Estimates for ideal, clean interfaces

## Ni2Si(001) (Pnma)/ZrTe(10-11) (P-6m2) interface
estimated r2SCAN+rVV10 results
work of separation W_sep: 3.19 J/m²

## CdCl2(0001) (R-3m)/ZnSe(111)A (F-43m) interface
estimated r2SCAN+rVV10 results
work of separation W_sep: 0.29 J/m²

## PrOCl(001) (P4/nmm)/InP(110) (F-43m) interface
estimated r2SCAN+rVV10 results
work of separation W_sep: 0.38 J/m²

## HfC(100) (Fm-3m)/BaTe(100) (Fm-3m) interface
estimated r2SCAN+rVV10 results
remark: this method failed a lab check: work of separation
work of separation W_sep: 0.62 J/m²

## TaRu(101) (P4/mmm)/Ag3Sn(001) (Pmmn) interface
estimated r2SCAN+rVV10 results
work of separation W_sep: 3.04 J/m²

## Fm-3m Pb(100) on I4/mmm TiAl3(001)
estimated r2SCAN+rVV10 results
work of separation W_sep: 1.79 J/m²

## Ba2Nb5O9(001) (P4/mmm)/RuB2(110) (Pmmn) interface
estimated r2SCAN+rVV10 results
work of separation W_sep: 1.64 J/m²

## YPt2(100) (Fd-3m)/ZnTe(100) (F-43m) interface
estimated r2SCAN+rVV10 results
remark: this method failed a lab check: work of separation
work of separation W_sep: 1.59 J/m²

## Ti2C(111) (Fd-3m)/CaSnF6(01-12) (R-3) interface
estimated r2SCAN+rVV10 results
remark: this method failed a lab check: work of separation
work of separation W_sep: 4.12 J/m²

## pseudobrookite-structured Ta3N5(011)/Ru(0001) interface
estimated r2SCAN+rVV10 results
remark: this method failed its lab check
work of separation W_sep: 2.14 J/m²

## C40-structured VSi2(11−21)/CuZn(110) interface
estimated r2SCAN+rVV10 results
remark: this method has passed no lab check, and failed one on pairs that react
work of separation W_sep: 2.3 J/m²

## α-MoB-structured WB(112)/Co(0001) interface
estimated r2SCAN+rVV10 results
remark: this method has passed no lab check, and failed one on pairs that react
work of separation W_sep: 4.32 J/m²

## SrMg(111) (Pm-3m)/ThOTe(001) (P4/nmm) interface
estimated r2SCAN+rVV10 results
remark: this method failed a lab check: work of separation
work of separation W_sep: 0.84 J/m²

## NiAl(110) (Pm-3m)/MnIr(110) (P4/mmm) interface
estimated r2SCAN+rVV10 results
work of separation W_sep: 4.15 J/m²

## Nb2Se3(10-1) (P21/m)/SiO2(001) (P41212) interface
estimated r2SCAN+rVV10 results
remark: this method failed a lab check: work of separation
work of separation W_sep: 1.3 J/m²

## FeAl3Si2(001) (Pbcn)/Si(100) (Fd-3m) interface
estimated r2SCAN+rVV10 results
remark: this method failed a lab check: work of separation
work of separation W_sep: 2.28 J/m²

## CuSe2(101) (Pnnm)/TaNi2(001) (I4/mmm) interface
estimated r2SCAN+rVV10 results
work of separation W_sep: 3.23 J/m²

## W(111) (Im-3m)/Ru7B3(0001) (P63mc) interface
estimated r2SCAN+rVV10 results
work of separation W_sep: 5.43 J/m²

## BaSiO3(001) (P212121)/ZnF2(101) (P42/mnm) interface
estimated r2SCAN+rVV10 results
work of separation W_sep: 1.11 J/m²

## Cd(0001) on CaCO3(10−14) (calcite structure)
estimated r2SCAN+rVV10 results
remark: this method failed a lab check: a work of adhesion's change between two substrates
work of separation W_sep: 0.39 J/m²

## Te2SO7(010) (Pmn21)/KGa3(112) (I-4m2) interface
estimated r2SCAN+rVV10 results
work of separation W_sep: 0.57 J/m²

## Ta6S(001) (C2/c)/NiSi3P4(102) (I-42m) interface
estimated r2SCAN+rVV10 results
remark: this method failed a lab check: work of separation
work of separation W_sep: 4.39 J/m²

## Pm-3n Nb3Ge(111) on P63/mmc Re(0001)
estimated r2SCAN+rVV10 results
work of separation W_sep: 4.2 J/m²

## C(0001) (P63/mmc)/MgTe(10-10) (P63mc) interface
estimated r2SCAN+rVV10 results
remark: this method failed a lab check: work of separation
work of separation W_sep: 0.22 J/m²

## PtCoO2(0001) (R-3m)/NiSi(001) (Pnma) interface
estimated r2SCAN+rVV10 results
work of separation W_sep: 5.27 J/m²

## I41/amd HfSiO4(100) on Fm-3m NaBr(110)
estimated r2SCAN+rVV10 results
work of separation W_sep: 0.93 J/m²

## P63/mmc Pt2B(0001) on P63mc ZnS(0001)A [4H polytype]
estimated r2SCAN+rVV10 results
remark: this method failed a lab check: work of separation
work of separation W_sep: 1.4 J/m²

## HfB2(0001) (P6/mmm)/ZnGeN2(010) (Pna21) interface
estimated r2SCAN+rVV10 results
remark: this method failed a lab check: work of separation
work of separation W_sep: 3.9 J/m²

## KSnAs(10-10) (P63mc)/CdS(100) (F-43m) interface
estimated r2SCAN+rVV10 results
work of separation W_sep: 0.68 J/m²

## YMg(111) (Pm-3m)/Rh(111) (Fm-3m) interface
estimated r2SCAN+rVV10 results
work of separation W_sep: 3.9 J/m²

## Mo5Si3(101) (I4/mcm)/CrSBr(001) (Pmmn) interface
estimated r2SCAN+rVV10 results
remark: this method failed a lab check: work of separation
work of separation W_sep: 0.65 J/m²

## ZrSi(010) (Cmcm)/SrH2(001) (Pnma) interface
estimated r2SCAN+rVV10 results
remark: this method failed a lab check: work of separation
work of separation W_sep: 0.95 J/m²